Estimates, from a fitted model

Columns: ML-estimated formation energy [eV/atom]; ML-estimated highest phonon frequency [cm^-1]
BKO3V is -2.46 1200
CsGa(SO4)2 is -1.88 1300
Cd2Ce is -0.35 140
CeZn4 is -0.33 210
Pb3Pt2 is -0.26 140
Bi2S7Ti2 (P2_1) is -0.92 410
CdFe2S3 (P4_12_12) is -0.60 380
AgK3Se2 is -1.09 210
Co2O is -0.69 470
NbCo2Si is -0.50 310
O9Pt2Sr5 is -2.32 640
La0.98Nd0.02CoO2.992 is -2.58 670
YRbF4 is -3.99 430
FeNb2 is -0.05 290
cobalt digermanide is -0.14 270
AlBaH5 is -0.39 1600